Surrogate-model predictions

BaZnF4(010) [Cmc21] on a CaSnO3(10-14) [R-3] substrate by estimated r²SCAN+rVV10 → ideal work of separation 1.05 J/m2
Mg3NF3(100) [Pm-3m] on a NiO(100) [Fm-3m] substrate by estimated r²SCAN+rVV10 → ideal work of separation 2.25 J/m2
Nb(110) [Im-3m] on a VNi3(101) [I4/mmm] substrate by estimated r²SCAN+rVV10 → ideal work of separation 4.85 J/m2
NiGe(001) [Pnma] on a Ta2N(10-10) [P-31m] substrate by estimated r²SCAN+rVV10 → ideal work of separation 3.13 J/m2